# Approximate values from a learned model for known or invented materials (not simulated directly)

Li4P2O7(010) in No. 14 was studied in ML-r²SCAN, where its ionization potential equals 6.73 eV.